Machine-learning estimates, not calculations

Crystal  Space group  System  Method  Remark  Result
MgO  Fm-3m  vacancy of O next to interstitial Be  ML-hybrid DFT (HSE06)  -  binding energy (Vac_O[0] + Be_i[0] ⇌ (Vac_O–Be_i)[0], energy released on pairing) 1.1 eV
monoclinic ZrO2  P2_1/c  Mg_Zr–As_O  surrogate hybrid DFT (HSE06)  shallow levels aren't counted  charge-state transition level (+/−) referenced to the VBM 2.91 eV
SiC  F-43m  Zn migration by the vacancy mechanism, 3C, on Si's site, paired with a vacancy of Si, charge -2  ML-DFT (r2SCAN)  -  migration barrier 4.09 eV
ferroelectric orthorhombic HfO2  -  Ta_Hf–Fe_Hf  surrogate hybrid DFT (HSE06)  -  binding energy (neutral defects, energy released on pairing) 3.59 eV